To the reader: each result here is what a machine-learned model estimates the named functional would give, not a calculation or measurement. Some random noise has been added.

Within estimated HSE06, the pairing energy (isolated neutral defects minus neutral pair, positive if bound) for the Si-on-O substitution and W at a site normally held by Ge side by side in rutile GeO2 comes to -1.05 eV.
With exchange and correlation described by estimated HSE06, the binding energy for substitutional Ta and Cr at an interstitial site side by side in germanium (remark: all defects neutral) is 1.6 eV.
The entry for a layer of Ta(110) on a substrate of In2O3(110) (bixbyite structure) with an amount of B equivalent to 1.11 ML sandwiched between them (remark: not checked against measurements) records the estimated r2SCAN relaxed film-substrate work of separation as about 1.9 J/m².
For the pair dissociation energy (energy needed to split the neutral pair into isolated neutral defects) for a vacancy left by a missing In atom in In2O3 after capturing Pd at an interstitial site, the estimated HSE06 value is 7.7 eV.
For the B-on-Si substitution in the interfacial region of ReSi/Si(111) (remark: an idealized interface), the estimated r2SCAN best-site segregation energy (interface minus semiconductor interior) is -0.1 eV.
We consider a single Zn interstitial at the boundary between Si(110) and a film of NiB (remark: an idealized interface), for which the estimated r2SCAN segregation energy per atom (most stable interface position minus a position inside the semiconductor) is -2.4 eV.
The energy of segregation (dopant at the optimal interface site minus dopant in the semiconductor) obtained with estimated r2SCAN for Ti at an interstitial site where amorphous Ta0.9Nb0.1O2.5 meets Si(001) (remark: an idealized interface; a learned potential made the glass) is -1.4 eV.
Q: What is the estimated HSE06 total neutral-cluster binding energy for a vacancy decorated with one Be and two P on adjacent substitutional sites in Ge? A: about 3.45 eV.
Estimated HSE06 predicts the sequential binding energy (energy with which the preformed neutral cluster holds one further neutral interstitial) for B at an interstitial site trapped by a vacancy decorated with three Mg on adjacent substitutional sites in Si (Fd-3m) to be 2.9 eV.
Estimated HSE06 pair binding energy (energy of the isolated neutral defects minus that of the neutral pair) for the Ni-on-Ge substitution immediately neighbouring a single B atom replacing Si in SiGe, ordered as zinc blende (the real alloy is random): -0.3 eV.
For the Os(0001)/caesium chloride-type RuSi(110) junction incorporating F at a coverage of 0.15 ML (remark: not checked against measurements), estimated r2SCAN gives the relaxed adhesion energy (work per area to split the interface, minimized over which surface keeps the impurity) as 2.3 J/m2.
The estimated r2SCAN value of the segregation energy (minimum dopant energy over interface sites minus its energy within the semiconductor) for Zn on a host lattice site at the Ge(001) face beneath a layer of Au (fcc) (remark: an idealized interface) is -0.13 eV.
The estimated HSE06 value of the attachment energy (one extra neutral interstitial joining a neutral cluster, positive if bound) for the defect in germanium made by adding the S interstitial to a dopant-vacancy complex of composition Ga3V is 5.5 eV.
In estimated r2SCAN, the interfacial segregation energy associated with one Na atom in an interstitial position at the interface of Si(001) with an overlayer of amorphous Y0.6B0.4O1.5 (remark: an idealized interface; a learned potential made the glass) is -3.0 eV.
For quartz-type GeO2 with an extra Ta atom between lattice sites sitting right next to interstitial F, the pair stabilization energy (energy saved by combining two neutral defects into a neutral complex) at the estimated HSE06 level of theory is 5.1 eV.
Using estimated r2SCAN, we find that the interface segregation energy (lowest-energy interface site minus semiconductor bulk site) for Sb on a host lattice site in the interfacial region of Ca/Si(001) (remark: an idealized interface) is -2.7 eV.
